Task: estimate the ML-DFT-r2SCAN result for NiAu4 (space group Cmmm).
Answer: B/G 5.88

Q: What does ML-DFT-r2SCAN give for tetragonal SrMnN (space group P4/mmm, no. 123)?
A: The B/G is 1.61.